Surrogate-model predictions

SiC (P63mc), Ta migration by the vacancy mechanism, 4H, on Si's site, paired with a vacancy of Si, charge +3 by ML-estimated HSE06 -> migration barrier 5.63 eV
orthorhombic HfO2 (Pca21), diffusion of the Be(Hf)-V(Hf) complex, polar orthorhombic, q = -6 by ML-predicted r2SCAN -> migration barrier 1.91 eV
ZnSe (F-43m), Cr migration by the interstitial mechanism, zinc-blende, charge +1 by ML-HSE06 -> migration barrier 0.47 eV